Neural-network predictions for known or invented materials (not calculations).

crystal  space group  system  functional  remark  valence band maximum below the vacuum level [eV]
TiP₄O₁₂ (001) surface  C2/c  from the bulk band edges  ML-HSE06  -  10.6
SrMg₃Mn₄WO₁₂ (001) surface  P2₁2₁2₁  from the bulk band edges  ML-r2SCAN+U  -  4.6
Fr₂PoBr₆ (111) surface  Fm3̄m  from the bulk band edges  ML-HSE06  -  6.7
Tl2HfTe3  Ibam  (110) surface, from the bulk band edges  ML-HSE06  -  4.4
Li2AlV4PO15  P-1  (011) surface, from the bulk band edges  ML-HSE06  -  9.4
LaSc(AsO4)2  P-3m1  (01-12) surface, from the bulk band edges  ML-HSE06  -  8.6
K₂ZrO₂(O₂)  Pbcn  (001) surface plane, from the bulk band edges  ML-HSE06  -  4.8
RbNaCdTe₂ (116) surface  I4̄m2  from the bulk band edges  ML-r2SCAN+rVV10  -  4.5
Sr₇W₁₆AsO₄₈ (001) surface  P1  from the bulk band edges  ML-HSE06  -  4.6
BaBiS₂F (112) surface  P4/nmm  from the bulk band edges  ML-r2SCAN+rVV10  -  4.8
C₁₄H₁₈N₆ (101̄) surface  P1̄  from the bulk band edges  ML-HSE06  -  5.8
SrYCuS₃ (011) surface  Cmcm  from the bulk band edges  ML-r2SCAN  -  5.6
DyRh₂O₄Br (102) surface  P4/mmm  from the bulk band edges  ML-HSE06  4f levels left out  6.0
ZnBeTe₂ (102) surface  I4̄2d  from the bulk band edges  ML-r2SCAN+rVV10  -  5.4
V₂FeCoO₈ (210) surface  P4̄3m  from the bulk band edges  ML-r2SCAN+U  -  8.0
Fr₅AuO₂Te (001) surface  P4/mmm  from the bulk band edges  ML-HSE06  -  2.4
K2Rb3Be2Sn2F15  Pm  (10-1) surface, from the bulk band edges  ML-r2SCAN  -  6.0
RaAgP (101̄0) surface  P6₃/mmc  from the bulk band edges  ML-HSE06  -  3.1
Li6VCl8  Fm-3m  (331) surface, from the bulk band edges  ML-HSE06  -  5.9
K₃CuSn₄ (111) surface  Pmmn  from the bulk band edges  ML-HSE06  -  3.3
Mg₃ZnPd₄F₁₆ (111̄) surface  P1  from the bulk band edges  ML-r2SCAN+rVV10  -  7.2
BaHfN2  P4/nmm  (100) surface, from the bulk band edges  ML-r2SCAN  -  2.9
CdLaAgTe3  Cmcm  (110) surface, from the bulk band edges  ML-HSE06  -  5.4
LaNaO4  C2/c  (010) surface, from the bulk band edges  ML-r2SCAN  -  5.1
GdIn₃O₆ (112) surface  Pc  from the bulk band edges  ML-r2SCAN  -  6.7
CaCdSe2  I41/amd  (001) surface, from the bulk band edges  ML-HSE06  -  5.3
Cr3NiW3OF24  Cc  (111) surface, from the bulk band edges  ML-r2SCAN  -  7.0
C₆H₅IN₂O₂ (011̄) surface  P1̄  from the bulk band edges  ML-r2SCAN  -  5.7
CuTlS4  P2/c  (010) surface, from the bulk band edges  ML-r2SCAN  -  4.6
CsH (110) surface  Fm3̄m  from the bulk band edges  ML-HSE06  -  3.8
Ca2CdSiTe3Se  Cm  (20-1) surface, from the bulk band edges  ML-HSE06  -  5.2
Cs2Sr2Ca2Ag2TeO9  P21  (102) surface, from the bulk band edges  ML-r2SCAN  -  3.6